{"formula": "AgPbBiTe3", "sg": "P3m1", "case": "(0001) facet", "xc": "an ML model of the study of adsorption in HSE06+D4 (starting from r2SCAN's structures)", "adsorption energy of NH3 by HSE06+D4 [eV]": -0.63}
{"formula": "Ti3GaY", "sg": "Pmmm", "case": "(001) facet", "xc": "ML-RPBE", "adsorption energy of H by RPBE [eV]": -0.91}